# Surrogate-model predictions for real and hypothetical materials (not simulated directly)

* K₂UO₄ (space group I4/mmm), interstitial H (Hᵢ): ML-DD-RSH-CAM (remark: further charges may be stable) ε(0/+) − Ev 3.1 eV
* Cs₃Np₂Cl₉ (space group R3̄c): ML-r²SCAN+U+rVV10 formation energy -2.4 eV atom⁻¹
* Ca₃N₂ (space group Pbcn), temperature: 300 K: ML-r2SCAN lattice thermal conductivity without isotope scattering 5 W/mK
* Sr₂LuBiO₆ (space group P2₁/c): ML-r2SCAN B0 136 GPa
* CoRh–a-HfO₂ interface, interfacial oxygen 4.5 nm⁻²: ML-r2SCAN (remark: a learned potential made the glass) rigid work of separation 2.3 J m-2
* Ba (space group Fm-3m), dilute Mn solute: ML-r2SCAN solution enthalpy referenced to the pure solute element 1.0 eV
* In0.5Al0.5As0.375Sb0.625/In0.1875Al0.8125As0.75Sb0.25 on Ge(110): ML-HSE06+SOC (remark: this method failed a lab check) CBO (In₀.₁₈₇₅Al₀.₈₁₂₅As₀.₇₅Sb₀.₂₅ relative to In₀.₅Al₀.₅As₀.₃₇₅Sb₀.₆₂₅) 0.1 eV
* CsAlSiO₄ (space group P2₁3): ML-HSE06 optical dielectric constant 2.4
* InₓAl₁₋ₓSb (x = 0.25)–InAs₁₋ₓPₓ (x = 0.625) heterointerface, coherently strained to (001)-oriented GaSb: ML-HSE06+SOC (remark: this method failed a lab check) CBO (InAs₀.₃₇₅P₀.₆₂₅ relative to In₀.₂₅Al₀.₇₅Sb) -1.1 eV
* SrCa3Ge2 (space group Pmc21): ML-r2SCAN optical dielectric constant 13
* (101̄4) GaScF₆ surface (space group R3̄), from the bulk band edges: ML-HSE06 valence band maximum below the vacuum level 12.1 eV
* Rh2HfAu (space group R-3m): ML-r2SCAN formation energy -0.7 eV atom⁻¹
* CsTlAg₄Ge₄Te₅S₄ (space group P4₁): ML-r²SCAN and r²SCAN+rVV10 static εr 16
* (101̄2) NbC₈ surface (space group P6/mmm): ML-r2SCAN E_vac − EF 4.5 eV
* Sr₂YLiSe₄ (space group P2/m): ML-r²SCAN+rVV10 formation energy -2.1 eV atom⁻¹
* (101̄1) PuTa surface (space group P6̄m2): ML-r²SCAN+rVV10 surface energy σ 2.0 J m-2
* ScRu on AlGaN2(000-1): ML-r²SCAN with HSE06 band edges (remark: this method failed a lab check) n-SBH 1.6 eV
* P6₃mc ZnO (112̄0) with a P6̄m2 GaSe (0001) overlayer, lattice match 3: ML-r²SCAN+rVV10 (remark: this method failed a lab check) work of separation per unit area 0.4 J m-2
* Sb (space group R3̄m), dilute Sc solute: ML-r²SCAN+rVV10 solution enthalpy referenced to the pure solute element -0.7 eV
* Cu₂Sn₃Ge₅Sb₄As₆ (space group P1̄): ML-HSE06 with spin-orbit coupling where it matters, averaged at 300 K, over all directions avg. mh* at the HSE06 level 0.27 m0
* (0001) NdSb₃Se₆ surface (space group R3̄m): ML-r²SCAN+rVV10 (remark: 4f levels left out) valence band maximum below the vacuum level 6.0 eV
* (001) Ge₈CN₄ surface (space group P4̄m2): ML-PBEsol surface energy σ 0.8 J m-2
* Ti₅CuV₃ (space group P6₃/mcm): ML-r2SCAN plasma energy 2.0 eV
* Ca3In5Br12 (space group P-62m): ML-r²SCAN+rVV10 shear modulus 9 GPa